Estimates from a network trained on simulations for materials that may not exist

BiV3O9 (Cc) was studied in ML-DFT (r2SCAN), where its largest longitudinal d equals 14.1 pC/N.

Within ML-DFT (r2SCAN), orthorhombic Ti2ZrGeAs (No. 62) is found to have a lowest plasma frequency of 1.92 eV.